Crystal  Theory  Interfacial energy [J m⁻²]
TiIr3/6H-SiC(000-1) interface  ML-DFT-r2SCAN  1.3
CaSn3/ZnS(110) interface  ML-DFT-r2SCAN  -0.5